{"formula": "triclinic Mg2La13 (01-1)", "sg": "P-1", "xc": "ML-r²SCAN", "specific surface energy [J m⁻²]": 0.73}
{"formula": "Sc3Ti4Ag6Ge2C2", "sg": "P312", "case": "neutral Ge vacancy, Ge-rich", "xc": "ML-r²SCAN", "formation enthalpy [eV]": 3.04}
{"formula": "monoclinic YGeBr5 (10-4)", "sg": "P2_1/m", "xc": "ML-r²SCAN", "specific surface energy [J m⁻²]": 0.06}
{"formula": "orthorhombic Fe7Ga12Mg4O", "sg": "Cmmm", "xc": "ML-r²SCAN", "Drude plasma energy ħΩ_p [eV]": 1.99}